compound & functional & remark & VBO (first layer relative to the second layer) [eV] \\
\hline
NaSbO$_3$/KNb$_{0.75}$Sb$_{0.25}$O$_3$ heterostructure, strained to NaNbO$_3$ (001) & an ML model of a dielectric-dependent hybrid + SOC & this method failed a lab check & -0.56 \\
PbZrO$_3$/LaAl$_{0.25}$Sc$_{0.75}$O$_3$ heterostructure, strained to Sr$_{0.5}$Pb$_{0.5}$HfO$_3$ (001) & an ML model of a dielectric-dependent hybrid + SOC & this method failed a lab check & 0.78 \\
β-Al$_{0.25}$In$_{0.25}$Ga$_{1.5}$O$_3$/β-(Al$_{0.75}$Ga$_{0.25}$)$_2$O$_3$ heterostructure, strained to β-Al$_{0.5}$In$_{0.25}$Ga$_{1.25}$O$_3$ ($\bar{2}$01) & an ML model of a dielectric-dependent hybrid + SOC & this method failed a lab check & 0.46 \\
PbSnO$_3$/Ba$_{0.5}$Sr$_{0.5}$TiO$_3$ heterostructure, strained to BiScO$_3$ (001) & an ML model of a dielectric-dependent hybrid + SOC & this method failed a lab check & 0.22 \\